Estimated by a model fitted to DFT

ceria (CeO2) in Fm-3m, cubic, (Co_i + B_Ce) complex
functional: estimated HSE06
binding energy Eb (positive means attraction) for (B_Ce-Co_i)× formed from B_Ce′ + Co_i•: 1.66 eV

diamond-cubic Ge, vacancy-assisted diffusion of substitutional W on Ge sites, net charge 0
functional: estimated r²SCAN
migration barrier: 1.86 eV